These calculated values have been blurred a little, so none is exact

compound	system	method	remark	result
monoclinic hafnium oxide	In substitutional on Hf neighboring a Mg substitutional on Hf	approximate HSE	the host may rearrange around In_Hf–Mg_Hf(0)	binding energy of the complex (positive = bound) for neutral pair from neutral constituents 1.27 eV
hexagonal gallium nitride	F at an interstitial site neighboring H at an interstitial site	approximate HSE	F_i–H_i can rearrange into a lower defect; F_i can rearrange into a lower defect	binding energy of the complex (positive = bound) for Fermi energy at mid-gap 0.95 eV